Machine-learning estimates, not calculations

Diffusion of the As$_{O}$-V$_{O}$ complex in rock-salt MgO (No. 225) (1+ charge state) was studied in ML-HSE, where its migration barrier equals 3.44 eV. Diffusion of the Te$_{P}$-V$_{P}$ complex in zinc-blende GaP (No. 216) (2+ charge state) was studied in surrogate r²SCAN, where its migration barrier equals 2.88 eV. Migration of the C interstitial in tetragonal ZrO$_{2}$ (No. 137) (4+ charge state) was studied in ML-estimated r²SCAN, where its migration barrier equals 1.43 eV. Within ML-estimated HSE, migration of the Ar interstitial in zinc-blende CdTe (No. 216) (neutral charge state) is found to have a migration barrier of 0.76 eV. Migration of the Cr interstitial in zinc-blende ZnSe (No. 216) (neutral charge state) was studied in ML-r²SCAN, where its migration barrier equals 0.59 eV. Diffusion of the Hf$_{Zn}$-V$_{Zn}$ complex in zinc-blende ZnTe (No. 216) (2- charge state) was studied in ML-estimated HSE, where its migration barrier equals 1.61 eV. Migration of the vanadium interstitial in zinc-blende InP (No. 216) (4+ charge state) was studied in ML-estimated r²SCAN, where its migration barrier equals 1.9 eV. Within surrogate HSE, Al migration by the vacancy mechanism in C (Fd-3m) (diamond-cubic, on C's site, paired with a vacancy of C, charge 0) is found to have a migration barrier of 7.53 eV.